TiV14Pd (P4/mmm, no. 123) was studied in ML-DFT (r2SCAN), where its 400–700 nm absorption cross section per volume of a sphere in water in the small-particle limit equals 11.3 μm²/μm³.

Within ML-DFT (r2SCAN), a neutral missing La atom in Ca3LaCu2O8 (Amm2, no. 38) (in the lanthanum-rich limit) is found to have a defect formation energy (no ionic relaxation) of 14.9 eV.

Within ML-r²SCAN+U, Cu2CoCrO4 (Cmc21, no. 36) is found to have a crystallographic density D_x of 5.76 g/cm^3.

Within ML-DFT (r2SCAN), Y6Mg3Zn11In12Pd13 (P-4m2, no. 115) is found to have a reflectivity at 450 nm of 49.8 %.